Machine-learning estimates (not first-principles results).

Calculations on BiAsS3 (space group Pmc21) with ML-r2SCAN+rVV10 (remark: without LO-TO splitting) yield a highest Γ-point phonon frequency of 349 cm⁻¹.

With ML-r2SCAN+rVV10 with HSE06 band edges, we obtain for the Os(0001)/GaS monolayer junction (remark: this method failed a lab check) an electron injection barrier of 0.78 eV.

With ML-HSE06, we obtain for NaCuSnSe₃ (space group Cmcm, orthorhombic) a predicted energy gap of 0.00 eV.

Calculations on Fm-3m Co2FeGa(100) on P3121 GeO2(10-10), fit 2 with ML-r2SCAN+rVV10 with HSE06 band edges (remark: this method failed a lab check) yield an electron injection barrier of 1.49 eV.

Calculations on CaTa₁₁Cu₂₄ (space group C2, monoclinic) with ML-r²SCAN yield a formation energy from the elements of 0.03 eV/atom.

Calculations on TaSiN₃ (space group Pc, monoclinic) with ML-r²SCAN yield a formation energy from the elements of -1.16 eV/atom.

Calculations on MgIr (space group C2/m) with ML-r²SCAN yield a ħω_p of 4.31 eV.

With ML-DD-RSH-CAM, we obtain for an Au monovacancy in SrAu₂HgS₄ (space group I222, orthorhombic) (remark: further charges may be stable) a (0/-1) charge transition level above the VBM of 0.20 eV.

Calculations on amorphous 93SiO2-4.8La2O3-2.1Y2O3 (mol%) with ML-r²SCAN (remark: a learned potential made the glass) yield a per-atom formation energy of -3.02 eV/atom.

Calculations on the β-Al₀.₂₅In₀.₅Ga₁.₂₅O₃/β-(InₓGa₁₋ₓ)₂O₃ (x = 0.125) heterojunction, strained to β-Al₀.₅Ga₁.₅O₃ (2̄01) with an ML model of a dielectric-dependent hybrid + spin-orbit coupling (remark: this method failed a lab check) yield a barrier height for holes going from β-Al₀.₂₅In₀.₅Ga₁.₂₅O₃ to β-In₀.₂₅Ga₁.₇₅O₃ of 0.25 eV.

Calculations on the GaAs₁₋ₓPₓ (x = 0.1875)/In₀.₁₂₅Al₀.₆₂₅Ga₀.₂₅As₀.₄₃₇₅Sb₀.₅₆₂₅ heterojunction, strained to AlAs (001) with ML-HSE06 + spin-orbit coupling (remark: this method failed a lab check) yield a barrier height for holes going from GaAs₀.₈₁₂₅P₀.₁₈₇₅ to In₀.₁₂₅Al₀.₆₂₅Ga₀.₂₅As₀.₄₃₇₅Sb₀.₅₆₂₅ of -0.52 eV.

Calculations on C9H11N3S2 (space group P21/m) with ML-r2SCAN+rVV10 yield a conduction-band effective mass of 4.1 m₀.